Rough figures, taken from calculations and perturbed at random

approximate HSE06 run on β-Ga2O3 in C2/m, Si atom occupying a Ga site paired with Zn on the Ga site finished: binding energy (positive if they attract) (Si_Ga(+1) + Zn_Ga(0) → Si_Ga–Zn_Ga(+1)) = 0.26 eV
approximate HSE06 run on silicon, Au_Si-Na_i pair finished: binding energy (positive if they attract) (Au_Si(0) + Na_i(+1) → Au_Si–Na_i(+1)) = 0.24 eV
approximate HSE06 run on 4H-SiC, nearest-neighbor pair of an O atom at an interstitial site and Si at a C site (remark: the host may rearrange around Si_C–O_i(+4); Si_C–O_i(+4) may not be converged) finished: depth of the +4/+2 level below the CBM = 2.77 eV